Throughout this document, values are a machine-learned model's estimates of what the named functional would produce, not calculations or measurements. Some random noise has been added.

[ML-predicted r²SCAN] The solute segregation energy (energy with the dopant at its preferred interface site less that with it in the semiconductor) for one scandium atom in an interstitial position at the interface between Hf5Ge3 and SiGe(110) (remark: an idealized interface) is about -2.2 eV.
As for gold at an interstitial site added to a vacancy whose nearest neighbours include one Mg in diamond-cubic Ge, the attachment energy (one extra neutral interstitial joining a neutral cluster, positive if bound) with ML-predicted HSE comes out at 3.65 eV.
The interfacial work of separation (both surfaces relaxed, impurity retained by the one that binds it more strongly) for CuAu(101)/SiC(10-10) (4H type) with chlorine at a dose of 3.2e14 cm^-2 between film and substrate (remark: this method failed its lab check), according to ML-predicted r²SCAN+rVV10, is 1.23 J m-2.
The value we adopt for the ML-predicted HSE binding energy (positive if they attract) (between neutral defects) of an aluminum–carbon defect pair (Al_i–C_Ca) in cubic calcium fluoride CaF2 (Fm-3m) is 4.26 eV.
In the case of an overlayer of Mo(110) on β-YF3-type YF3(010) with carbon at a coverage of 1/3 ML at the buried interface (remark: this method failed a lab check: a work of adhesion's change between two substrates), the relaxed separation energy per unit area from ML-predicted r²SCAN+rVV10 is 0.6 J m-2.
As for the C_Si substitutional defect at an interface site in the Mo3Ge/Si(111) stack (remark: an idealized interface), the best-site segregation energy (interface minus semiconductor interior) with ML-predicted r²SCAN comes out at -0.22 eV.
The ML-predicted HSE number for the binding energy (positive if they attract) (between neutral defects) of a tungsten–vacancy defect pair (WGe–VO) in α-quartz GeO₂ (P3₁21) is 1.35 eV.
[ML-predicted r²SCAN] The interfacial work of separation (both surfaces relaxed, impurity retained by the one that binds it more strongly) for a layer of RuAl(110) on a substrate of ZrO2(111) (baddeleyite type) with 10.1 atoms of oxygen per square nanometre sandwiched between them (remark: not checked against measurements) is 1.2 J m-2.
In the case of the Cr(110)/lithium niobate-type LiTaO3(10-10) boundary decorated with 5.0e14 atoms/cm² of fluorine (remark: not checked against measurements), the work of separation (relaxed separated slabs minus the joined interface, per unit area, with the impurity on its preferred side) from ML-predicted r²SCAN is 1.0 J m-2.
